Predictions of a model fitted to DFT.

ML-HSE06 run on Ca2SeF2 in No. 139 finished: predicted electronic band gap = 3.7 eV
ML-r2SCAN run on H dissolved in Ta at 850 K finished: free energy of solute segregation to grain boundaries = -0.6 eV
ML-r2SCAN run on LaGa2AlO6 in No. 15, evaluated at temperature T = 300 K finished: κL (isotopically pure) = 4 W m⁻¹ K⁻¹
ML-r2SCAN run on La3Bi in No. 223 finished: average linear thermal expansion coefficient at 300 K = 14 ×10⁻⁶ K⁻¹